Estimates, from a fitted model

For each compound: ML-estimated highest phonon frequency [cm⁻¹]; ML-estimated bulk modulus B [GPa]; ML-estimated melting temperature T_m [kelvin]
cubic Ag1.96Mg0.04O [Pn-3m, No. 224] = 550, 76, 1100
Cs2SrGeTe4 = 230, 15.1, 1100
P(OCo)3 = 730, 159, 1500
YFe0.81Cr0.19O3 = 680, 182, 2000
CsNdSb4O12 = 840, 103, 1700
RbGaH8N4 = 3300, 23.5, 650
Ba3Cd0.44Zn1.56As4 = 220, 45.5, 1500
hexagonal FeMo3CuO8 [P63mc, No. 186] = 800, 160, 1500